At the ML-r2SCAN level, YbBi₂O₄Cl (P4/mmm) shows an effective mass of electrons of 27.7 m_0.